Estimates from a network trained on simulations for materials that may not exist:

[ML-r²SCAN] SrAcTcN4 (P21/m, monoclinic): splitting between the lowest and second-lowest conduction bands = 0.3 eV
[ML-r²SCAN] O4CuZn (I422, tetragonal): absorption cross section per particle volume (C_abs/V) for a small sphere immersed in water, 700 to 1350 nm = 10 μm²/μm³
[ML-r²SCAN] ErMnGe (P4/nmm, tetragonal) (remark: 4f moments left out): net spin moment = 0.00 μ_B/atom
[ML-r2SCAN+rVV10 shifted to the HSE06 gap] Fr4KBr5 (I4/m, tetragonal): lowest photon energy with direct absorption coefficient α_dir ≥ 1 μm⁻¹ = 5.1 eV
[ML-r²SCAN] Tm3Zn2Sn4 (C2/m): interband ε2 at 1 eV = 29
[ML-r²SCAN] actinium oxide (Pccn, orthorhombic): predicted direct band gap with SOC = 3.4 eV
[ML-r²SCAN] Ba9Co5Cu6O24 (C2, monoclinic), temperature: 300 K: ρc_v = 2.5 MJ/(m³ K)
[ML-r2SCAN shifted to the HSE06 gap] MnBiF5 (P21/c, monoclinic): predicted absorption onset relative to the band gap = 0.29 eV
[ML-r2SCAN+U] Li2GaVO6 (R3): hole effective mass in the ab plane = 4 m_e
[ML-r²SCAN] Mg4RhPt2Zn (R-3m, rhombohedral): resistivity scaling figure of merit ρλ for the best axis = 11 ×10⁻¹⁶ Ω m²
[ML-r²SCAN] Hf5Al4 (P63/mcm, hexagonal), neutral Al monovacancy, aluminum-rich environment: net moment change = 0.0 Bohr magnetons
[ML-HSE06] BeNb2O6 (C2/m, monoclinic): birefringence = 0.15
[ML-r²SCAN] silver pyrosulfate (C2/c, monoclinic), temperature: 300 K: anharmonic phonon linewidth as a percentage of phonon frequency (weighted by heat capacity) = 7.9
[ML-r²SCAN] Sr2Mo7IrAuN8 (P1, triclinic): interband ε2 at 1.5 eV = 17
[ML-r²SCAN] EuSbN2 (R3m, rhombohedral): hyperbolic spectral bandwidth Δ(ħω) = 0.01 eV
[ML-r2SCAN+rVV10] Fe(110) (Im-3m) on top of NbB(111) (Cmcm), lattice match 3: shortest interfacial contact distance = 2.1 Å